ML estimates for real and hypothetical materials (not first-principles results)

Q: What does ML-r²SCAN give for the (010) surface of Sc2InPuO8 (scandium indium plutonium oxide) (space group Cmmm)?
A: The mean tensile surface stress (τ11 + τ22)/2 is 1.19 N/m.

Q: What does ML-r2SCAN+U give for Y3CoTe6 (space group Cmc21)?
A: The B is 44 GPa.

Task: estimate the ML-r2SCAN+rVV10 result for InHf2Se4 (indium hafnium selenide) (space group P-1).
Answer: optical absorption per unit volume of a small spherical particle in water between 700 and 1350 nm 7.01 μm²/μm³

Task: estimate the ML-r²SCAN result for BiCdInS4 (bismuth cadmium indium sulfide) (space group Imma) (at 300 K).
Answer: anharmonic phonon linewidth as a percentage of phonon frequency (weighted by heat capacity) 3.91